{"formula": "Be2ZnNi3As4N8", "sg": "P2/m", "xc": "ML-r2SCAN, from the Fermi surface", "average plasma frequency ω_p [eV]": 2.3}
{"formula": "GdV6Ge6", "sg": "P6/mmm", "xc": "ML-DFT (r2SCAN)", "ω_p [eV]": 2.5}
{"formula": "YCu2SbTe5", "sg": "P-43m", "xc": "ML-DFT (r2SCAN)", "ω_p [eV]": 1.9}
{"formula": "Ti3W3Ir4", "sg": "Amm2", "xc": "ML-DFT (r2SCAN)", "ω_p [eV]": 3.6}
{"formula": "Ni6Ga2S", "sg": "P4/mmm", "xc": "ML-DFT (r2SCAN)", "ω_p [eV]": 2.7}
{"formula": "MnNbYSe4", "sg": "Cm", "xc": "ML-DFT (r2SCAN)", "ω_p [eV]": 0.8}
{"formula": "LaZrRh2", "sg": "P4/mmm", "xc": "ML-DFT (r2SCAN)", "ω_p [eV]": 4.7}
{"formula": "La2Mg4Sn5Pd4Rh5", "sg": "I-4m2", "xc": "ML-DFT (r2SCAN)", "ω_p [eV]": 3.4}
{"formula": "Y9Sc3Ge10Rh2", "sg": "Pc", "xc": "ML-DFT (r2SCAN)", "ω_p [eV]": 1.7}
{"formula": "Ta7C6Bi2", "sg": "P-3m1", "xc": "ML-DFT (r2SCAN)", "ω_p [eV]": 4.3}
{"formula": "Ag5OF5", "sg": "R-3m", "xc": "ML-DFT (r2SCAN)", "ω_p [eV]": 1.1}
{"formula": "Cs2RbCdF6", "sg": "Fm-3m", "xc": "ML-DFT (r2SCAN)", "ω_p [eV]": 0.8}
{"formula": "Y3Au4Ge2Sn2", "sg": "Imm2", "xc": "ML-DFT (r2SCAN)", "ω_p [eV]": 2.9}
{"formula": "Ti6MoIn5", "sg": "P2/m", "xc": "ML-DFT (r2SCAN)", "ω_p [eV]": 1.7}
{"formula": "Ba4Zn3In", "sg": "Pmm2", "xc": "ML-DFT (r2SCAN)", "ω_p [eV]": 2.4}
{"formula": "Mg6Sc2Al3Ag2Ru3", "sg": "P-3", "xc": "ML-DFT (r2SCAN)", "ω_p [eV]": 3.7}
{"formula": "Zr8Zn19Ni3Ag", "sg": "C2/m", "xc": "ML-DFT (r2SCAN)", "ω_p [eV]": 2.5}
{"formula": "ScMgPdCu", "sg": "F-43m", "xc": "ML-DFT (r2SCAN)", "ω_p [eV]": 6.3}
{"formula": "Ba2SrAlGa2Ge2", "sg": "R-3m", "xc": "ML-DFT (r2SCAN)", "ω_p [eV]": 2.6}
{"formula": "Zr10VCu2Ru8Rh3", "sg": "P1", "xc": "ML-DFT (r2SCAN)", "ω_p [eV]": 2.7}
{"formula": "LaYTeP", "sg": "P63/mmc", "xc": "ML-DFT (r2SCAN)", "ω_p [eV]": 3.1}
{"formula": "Sr5Y5Cu2Pt4", "sg": "P3m1", "xc": "ML-DFT (r2SCAN)", "ω_p [eV]": 2.2}
{"formula": "Co5RhAl6", "sg": "P21/c", "xc": "ML-DFT (r2SCAN)", "ω_p [eV]": 3.6}
{"formula": "GeNpSe2", "sg": "R-3m", "xc": "ML-r2SCAN+rVV10", "ω_p [eV]": 1.8}
{"formula": "ZrCr8BAu", "sg": "P-1", "xc": "ML-DFT (r2SCAN)", "Drude plasma frequency calculated with r2SCAN [eV]": 1.3}
{"formula": "La2Rh4BiSb3", "sg": "P-4m2", "xc": "ML-DFT (r2SCAN)", "ω_p [eV]": 3.4}
{"formula": "Ca2Sn2Bi", "sg": "P4/mbm", "xc": "ML-r2SCAN+rVV10", "ω_p [eV]": 3.9}
{"formula": "Mn2Co4Al2C", "sg": "P4/mmm", "xc": "ML-DFT (r2SCAN)", "ω_p [eV]": 3.1}
{"formula": "GdSn3Mn4O12", "sg": "Im-3", "xc": "ML-r2SCAN+U", "ω_p [eV]": 1.7}
{"formula": "Ti2MoCo", "sg": "Fm-3m", "xc": "ML-DFT (r2SCAN)", "ω_p [eV]": 5.1}
{"formula": "MnZn6Au", "sg": "P4/mmm", "xc": "ML-DFT (r2SCAN)", "ω_p [eV]": 5.7}
{"formula": "ordered Hf0.5Zr0.5Ga", "sg": "I41md", "xc": "ML-DFT (r2SCAN)", "ω_p [eV]": 3.4}